{"compound": "cubic Ni(111) on a cubic BeSe(111)A substrate", "method": "ML-r2SCAN+rVV10 with HSE06 band edges", "remark": "this method failed a lab check", "n-type barrier height [eV]": 1.66}
{"compound": "amorphous nitrogen (mass density 3.152 g cm⁻³)", "method": "ML-r2SCAN+rVV10", "remark": "a learned potential made the glass", "modulus of elasticity in tension [GPa]": 397}
{"compound": "amorphous Sb29Ge33Te38", "method": "ML-r2SCAN with HSE06's shift", "remark": "a learned potential made the glass; this method failed a lab check", "estimated Tauc optical gap [eV]": 0.33}
{"compound": "K2PtNI5", "space_group": "Pnma", "method": "ML-r2SCAN", "elastic shear modulus [GPa]": 5.0}